Estimated by a model fitted to DFT

Compound  Functional  Remark  Ideal work of separation [J/m2]
TaO2(100) (P42/mnm) deposited on AuSn4(001) (Ccce)  surrogate r2SCAN+rVV10  -  0.4
Ti2O(01-11) (P-3m1) deposited on YAg(100) (Pm-3m)  surrogate r2SCAN+rVV10  -  2.3
ThRh3(100) (Pm-3m) deposited on Co(110) (Fm-3m)  surrogate r2SCAN+rVV10  -  4.2
LaAsTe(001) (Pnma) deposited on BeTe(100) (F-43m)  surrogate r2SCAN+rVV10  -  0.9
R-3m PtCoO2(0001) on P63/mmc Cr2AlC(0001)  surrogate r2SCAN+rVV10  -  7.5
Se(10-10) (P3121) deposited on Ba3P2O8(0001) (R-3m)  surrogate r2SCAN+rVV10  -  0.4
P-4m2 InGaAs2(100) [zincblende (110)] on F-43m GaAs(110)  surrogate r2SCAN+rVV10  -  1.6
NbAs2(001) (C2/m) deposited on TaB(001) (Cmcm)  surrogate r2SCAN+rVV10  -  3.7
P4/mmm FeNi(001) on R-3m B(01-12)  surrogate r2SCAN+rVV10  this method failed a lab check: work of separation  4.2
V2C(110) (Pbcn) deposited on Rb2SnCl6(110) (Fm-3m)  surrogate r2SCAN+rVV10  this method failed a lab check: work of separation  1.8
I4/mmm In(101) on Pm-3m PrMg(110)  surrogate r2SCAN+rVV10  -  1.7
Cmcm YSi(111) on Cmmm Ta5B6(010)  surrogate r2SCAN+rVV10  -  3.4
Al(100) (Fm-3m) deposited on LaMg3(100) (Fm-3m)  surrogate r2SCAN+rVV10  -  1.8
TaB2(10-11) (P6/mmm) deposited on Ti5Te4(110) (I4/m)  surrogate r2SCAN+rVV10  -  1.2
R-3 BiI3(01-12) on P-3m1 Ge2Sb2Te5(0001)  surrogate r2SCAN+rVV10  -  0.2
ThOS(001) (P4/nmm) deposited on Cu2S(101) (P43212)  surrogate r2SCAN+rVV10  -  0.8
WB(001) (I41/amd) deposited on Ta2Si(211) (I4/mcm)  surrogate r2SCAN+rVV10  -  4.7
NbGa3(101) (I4/mmm) deposited on Ti3AlC2(0001) (P63/mmc)  surrogate r2SCAN+rVV10  -  3.8
SrO(100) (Fm-3m) deposited on ScNiBi(110) (F-43m)  surrogate r2SCAN+rVV10  -  0.9
MgBe2N2(10-11) (P-3m1) deposited on Tl2PtCl6(111) (Fm-3m)  surrogate r2SCAN+rVV10  -  0.7
NdGaO3(001) (Pnma) deposited on BaSrTi2O6(100) (I4mm) [perovskite (110)]  surrogate r2SCAN+rVV10  -  2.9
Pt(001)/rock salt-type SrO(110) interface  surrogate r2SCAN+rVV10  this method failed a lab check: a work of adhesion's change between two substrates  1.7
LaZn(111) (Pm-3m) deposited on ZrN(100) (Fm-3m)  surrogate r2SCAN+rVV10  -  1.9
MoP(10-11) (P-6m2) deposited on MgF2(100) (P42/mnm)  surrogate r2SCAN+rVV10  this method failed a lab check: work of separation  0.6